Machine-learning estimates, not calculations

- alpha-Al2O3, complex of a Sc atom occupying an Al site and an extra, interstitial Cu atom: ML-predicted HSE06 binding energy for Sc_Al(0) + Cu_i(+3) → Sc_Al–Cu_i(+3) 0.29 eV
- Hf0.5Zr0.5O2 in hafnia's polar orthorhombic form, with Hf and Zr in alternate (001) planes, one As atom in place of a host Hf atom adjacent to Ca on the Hf sublattice: ML-estimated HSE06 (remark: shallow levels aren't counted) -1/-3 thermodynamic level below the CBM 1.83 eV
- zinc-blende GaP, La_Ga-Mg_Ga complex: ML-estimated HSE06 binding energy for E_F pinned at the valence band's top 0.02 eV
- romarchite (SnO), complex of La substituting for Sn and the Zr_Sn substitutional defect at nearest-neighbour separation: estimated HSE06 pair binding energy at total charge +1 0.08 eV
- c-BN, Ta on the B site next to a Cu_i interstitial: estimated HSE06 binding energy (attraction positive) for Ta_B(+2) + Cu_i(+1) → Ta_B–Cu_i(+3) -0.77 eV
- silicon, complex of I at a Si site and an O interstitial: surrogate HSE06 Fermi-level-dependent binding energy at mid-gap 0.17 eV
- SiO2 in P3221, Ba atom at an interstitial site with charge +2, α-quartz: surrogate r2SCAN migration barrier 0.5 eV
- monoclinic HfO2, complex of Ag at a Hf site and a Mg_Hf substitution: estimated HSE06 (remark: shallow levels aren't counted) transition level above valence band (-3/-4) 2.39 eV
- wurtzite ZnO, Zn at an interstitial site next to the Al-on-Zn substitution: ML-predicted HSE06 reaction energy gain for Al_Zn(+1) + Zn_i(+2) + 2 e⁻ → Al_Zn–Zn_i(+1) -0.68 eV
- bixbyite In2O3, barium replacing an indium atom next to copper substituting for indium: surrogate HSE06 binding energy (positive if they attract) (Ba_In(+1) + Cu_In(0) → Ba_In–Cu_In(+1)) 1.18 eV
- MgO in Fm-3m, Mn substituting for Mg immediately neighbouring a single Cl atom replacing O: ML-estimated HSE06 binding energy (attraction positive) for Cl_O(+1) + Mn_Mg(+1) → Cl_O–Mn_Mg(+2) -0.15 eV
- bulk 2H-WS2, substitutional Sc on the W site adjacent to Cr at an interstitial site: ML-predicted HSE06 energy released by the reaction Sc_W(-2) + Cr_i(+1) → Sc_W–Cr_i(-1) 1.46 eV
- wurtzite AlN in P63mc, Be on Al's site next to interstitial N: ML-predicted HSE06 neutral complex dissociation energy 2.89 eV
- SiGe, ordered as zinc blende (the real alloy is random), B on the Si sublattice immediately neighbouring one Sn atom in place of a host Si atom: surrogate HSE06 reaction energy gain for B_Si(-1) + Sn_Si(0) → B_Si–Sn_Si(-1) 0.09 eV
- hexagonal La2O3 in P-3m1, 1NN complex of F at an interstitial site with one Mg atom in place of a host La atom: estimated HSE06 (remark: shallow levels aren't counted) E(0/-2) − E_VBM 1.3 eV
- 2H-WSe2, one Ti atom in place of a host W atom paired with P occupying one Se site at nearest-neighbour distance: ML-HSE06 (remark: shallow levels aren't counted) -1/-2 ionization level above the VBM 0.74 eV
- tetragonal SrTiO3, C_Sr substitutional defect directly beside the W_Ti substitutional defect: ML-estimated HSE06 binding energy evaluated at mid-gap 0.36 eV
- Ge-I, Te substituting for Ge paired with a Cl interstitial: estimated HSE06 (remark: shallow levels aren't counted) depth of the +3/+2 level below the CBM 0.68 eV
- rutile SnO2, Mn atom at an interstitial site with charge +4: ML-HSE06 migration energy 0.99 eV
- crystalline InGaZnO4, with Ga and Zn ordered in rows, Si on In's site next to a vacancy of Zn: surrogate HSE06 binding energy (positive if they attract) (between neutral defects) 2.54 eV
- cubic Sc2O3, B on Sc's site next to F on O's site: ML-predicted HSE06 charge-conserving binding energy for B_Sc(-2) + F_O(-1) → B_Sc–F_O(-3) 1.01 eV
- rutile TiO2, Sr on the Ti site beside substitutional B on the Ti sublattice: ML-estimated HSE06 binding energy of the -3 complex 0.45 eV
- wurtzite BeO, mobile interstitial In carrying total charge +1: ML-estimated r2SCAN long-range migration barrier 0.94 eV
- SiC, Au on the C site paired with a C vacancy in the -1 charge state, 3C: ML-estimated HSE06 rate-limiting migration barrier 5.47 eV